Output of a DFT surrogate for materials that may not exist (not calculations).

When HfZr4P [C2/c, no. 15] is calculated with ML-DFT (r2SCAN) (remark: probably metallic, and in good metals electrons carry most of the heat), the minimum lattice thermal conductivity is 0.741 W/(m K).
When Mg2Al2Sn2O9 [Pbcn, no. 60] is calculated with ML-DFT (r2SCAN), the electron mass (along c) is 0.37 m_e.